Ag4UO5 (P21/m, no. 11) | ML-r2SCAN shifted to the HSE06 gap | RI at 589 nm (along c) 2.58
Al5Co5S6O9 (P3m1, no. 156) | ML-r2SCAN+U shifted to the HSE06 gap | RI at 589 nm (along c) 2.55
Ba2TiVO6 (I4/mcm, no. 140) | ML-r2SCAN+U shifted to the HSE06 gap | RI at 589 nm (along c) 2.49
Tl2SrCdBr6 (P4mm, no. 99) | ML-r2SCAN+rVV10 shifted to the HSE06 gap | RI at 589 nm (along c) 2.04
KSr2TlO5 (Immm, no. 71) | ML-r2SCAN shifted to the HSE06 gap | RI at 589 nm (along c) 2.04
BaMg2Sb2 (P-3m1, no. 164) | ML-r2SCAN+rVV10 shifted to the HSE06 gap | RI at 589 nm (along c) 3.78
FeMoF6 (P4122, no. 91) | ML-r2SCAN+U shifted to the HSE06 gap | RI at 589 nm (along c) 1.67
GeOSe (I212121, no. 24) | ML-r2SCAN shifted to the HSE06 gap | RI at 589 nm (along c) 2.22
Mg8Fe15Ni7F47 (R-3, no. 148) | ML-r2SCAN+U shifted to the HSE06 gap | RI at 589 nm (along c) 1.60
GeTi2O4F2 (P21, no. 4) | ML-r2SCAN+U shifted to the HSE06 gap | RI at 589 nm (along c) 2.15
NaCrF4 (Pmna, no. 53) | ML-r2SCAN+U shifted to the HSE06 gap | RI at 589 nm (along c) 1.47
BaCdOTe (P63mc) | ML-r2SCAN+rVV10 shifted to the HSE06 gap | RI at 589 nm (along c) 2.33
K3(HF2)F2 (Pmmn, no. 59) | ML-r2SCAN+rVV10 shifted to the HSE06 gap | RI at 589 nm (along c) 1.37
CrV6As3O24 (R3, no. 146) | ML-r2SCAN+U shifted to the HSE06 gap | RI at 589 nm (along c) 2.16
UGeTeAs2S5O7 (P1) | ML-r2SCAN+rVV10 shifted to the HSE06 gap | RI at 589 nm (along c) 2.30
BaLaCrO4 (Cm, no. 8) | ML-r2SCAN+U shifted to the HSE06 gap | RI at 589 nm (along c) 2.16